Machine-learning estimates for possibly hypothetical materials.

Zr3O2N [Immm, orthorhombic] / ML-r2SCAN / energy of formation -2.41 eV/atom
HgMgSr14Te14 [C2/c, monoclinic], Hg self-interstitial (Hg(i)) / ML-HSE06 (remark: further charges may be stable) / transition level above valence band (+1/0) 1.01 eV
Ba0.5Ca0.5HfO3/BaTiO3 heterojunction, coherently strained to (001)-oriented LaScO3 / an ML model of a dielectric-dependent hybrid + spin-orbit coupling (remark: this method failed a lab check) / electron barrier from the first layer into the second -2.08 eV
PtC8H12Te4 [P-1, triclinic] / ML-r²SCAN+rVV10 / hole mass 0.91 m_e
Si0.15625Ge0.84375/Si0.9375Ge0.0625 on Si0.375Ge0.625(001) / ML-HSE06 + spin-orbit coupling (remark: this method failed a lab check) / electron barrier from the first layer into the second -0.66 eV
SmNa3As2 [P-3m1, trigonal], neutral As vacancy (V(As)), As-rich / ML-r2SCAN / defect formation energy 3.59 eV
TaCu20Si3Ru16 [Amm2] / ML-r2SCAN / bulk modulus 221 GPa
CaMgO2 [R-3m, rhombohedral], Cl incorporated on the O sublattice (Cl(O)), in the growth that favours it most / ML-r²SCAN with HSE06 band edges (remark: further charges may be stable) / formation energy with Fermi level in mid gap 1.15 eV
CsI3 [Pnma, orthorhombic] / ML-r²SCAN+rVV10 (remark: without LO-TO splitting) / top optical phonon 152 cm-1
Au4Pd17Zn3Zr2 [P-421m, tetragonal] / ML-r2SCAN / energy of formation -0.46 eV/atom
crystalline Ta3ZrC4 gate on a-Al2O3, with 2 O/nm² at the interface / ML-r2SCAN (remark: a learned potential made the glass) / unrelaxed work of separation 3.08 J/m²
Tl3B24H24Br7O19 [P21/c, monoclinic] / ML-r²SCAN+rVV10 / hole mass 4.7 m_e
Ti2Ba3S7 [Cmmm, orthorhombic], (110) face / ML-r²SCAN+rVV10 / ionization energy 5.14 eV
amorphous iron-zirconium-phosphorus (76 at.% Fe, 9 at.% Zr and 15 at.% P) / ML-r2SCAN (remark: a learned potential made the glass) / density 7.15 g/cm³
largely disordered CdPt gate on a-Al2O3 / ML-r2SCAN (remark: a learned potential made the glass; this method failed a lab check) / effective work function 4.62 eV
Tl8Sr2Rb2Se7 [P-1, triclinic] / ML-r2SCAN / energy of formation -0.96 eV/atom